Values estimated by a neural network for real and hypothetical materials:

Within ML-r²SCAN, AlB2Co2 in I4/mmm is found to have a reflectance at a wavelength of 550 nm of 41.4 %.